Estimates, from a fitted model

# ML-estimated ΔH_f [eV/atom]
Cl₇Fe₃Tl, -1.2
HfCdO3, -2.8
Rb2WSe4, -0.9
GdIO, -3.0
O₆PdS₂, -1.2
NaBiF4, -2.6
NiO₁₃Ti₆, -3.1
EuAsS, -1.6
CeYb, -0.06
Bi₂Se₄Zn, -0.45
Ge₀.₈₅Si₀.₁₅O₂, -2.1
Cs₂Ge₂Se₅ (Ccc2), -0.8
MgSi2ZnO6, -2.9
Li6Sb4In2Zn3As2, -0.46
RuY, -0.36
Sm2ZnO4, -3.2
CsAuBr4, -0.9
GeRb₈Te₆ (F4̄3m), -1.0
Co2LiGa, -0.19
F₅Ga₂, -2.8
Ga₂La₃Sb₅, -0.9
O₃Te₂, -1.0
TiPt4, -0.62
Na7PN4, -0.39